Crystal, Symmetry, System, Theory, Remark, Transition level above valence band (+1/0) [eV]
W2Mg3Ba3O12, P31m, fluorine-for-oxygen substitution (FO), ML-HSE06 hybrid DFT, further charges may be stable, 3.76
K2Cu2GeS4, P2/c, interstitial S, ML-r2SCAN+rVV10 with HSE06 band edges, further charges may be stable, 0.26
SnF4, I4/mmm, indium-for-tin substitution (InSn), ML-DD-RSH-CAM, further charges may be stable, 2.27
HgAg2GeO2S2, C2, fluorine-for-sulfur substitution (FS), ML-HSE06 hybrid DFT, further charges may be stable, 1.12
Hf3SiO8, P-1, hydrogen interstitial (H_i), ML-r2SCAN with HSE06 band edges, further charges may be stable, 4.20
CdCs2O4, I4_1/a, nitrogen-for-oxygen substitution (NO), ML-r2SCAN with HSE06 band edges, further charges may be stable, 1.07
Ba3Ti2O7, Fmm2, Nb on Ti's site, ML-DD-RSH-CAM, further charges may be stable, 4.17
BaYAgTe3, Cmcm, Zr on Y's site, ML-HSE06 hybrid DFT, further charges may be stable, 0.87
ordered CuAlSe0.5S1.5, C2, chromium-for-copper substitution (CrCu), ML-HSE06 hybrid DFT, further charges may be stable, 0.99
ZrSr2O4, I4/mmm, vacant oxygen site (VO), ML-HSE06 hybrid DFT, further charges may be stable, 4.25
HfZnF6, Fm-3m, chlorine-for-zinc substitution (ClZn), ML-DD-RSH-CAM, further charges may be stable, 4.95
InKTe2, I4/mcm, tin-for-indium substitution (SnIn), ML-r2SCAN+rVV10 with HSE06 band edges, further charges may be stable, 1.29
Sc2Si2O7, C2/m, carbon-for-oxygen substitution (CO), ML-HSE06 hybrid DFT, further charges may be stable, 3.12
WMg3N4, Pmn2_1, tungsten-on-nitrogen antisite defect (WN), ML-r2SCAN with HSE06 band edges, further charges may be stable, 3.18
BeLiP, Pnma, phosphorus-on-lithium antisite defect (PLi), ML-DD-RSH-CAM, further charges may be stable, 0.83
Pd3Ta2S8, Pbam, tantalum-on-palladium antisite defect (TaPd), ML-HSE06 hybrid DFT, further charges may be stable, 1.20